ML-r2SCAN gives CaZrAl8Cu4Mo (I4/mmm) a ħω_p (max) of 3.83 eV.

ML-r2SCAN gives Th$_{2}$AgZn$_{3}$Sn$_{4}$ (P$\bar{4}$m2) a ħω_p (max) of 4.09 eV.

ML-r2SCAN gives Ba3ZnBi2Pd3 (P-62m) a ħω_p (max) of 3.47 eV.

ML-r2SCAN gives SrSn$_{2}$Si$_{6}$ (P6/mmm) a ħω_p (max) of 6.47 eV.

ML-r2SCAN predicts that CuPt$_{2}$Te$_{2}$ (R$\bar{3}$m) has a ħω_p (max) of 6.15 eV.

ML-r2SCAN gives BaSc$_{10}$Mn$_{4}$Al$_{10}$Zn$_{3}$ (P2$_{1}$/m) a ħω_p (max) of 2.40 eV.

ML-r2SCAN predicts that Sr$_{3}$Zn$_{4}$Al$_{2}$ (C2/m) has a ħω_p (max) of 4.25 eV.

ML-r2SCAN gives Sr$_{3}$Pt$_{7}$Ag$_{2}$ (R$\bar{3}$m) a ħω_p (max) of 3.56 eV.

ML-r2SCAN predicts that ScCoGe2 (Cmcm) has a ħω_p (max) of 4.76 eV.

ML-r2SCAN predicts that PaN2 (I4/mmm) has a ħω_p (max) of 4.90 eV.

ML-r2SCAN predicts that CaTi4Rh5 (P4/mmm) has a ħω_p (max) of 3.87 eV.

ML-r2SCAN gives Li2BaPt3 (P6/mmm) a ħω_p (max) of 5.20 eV.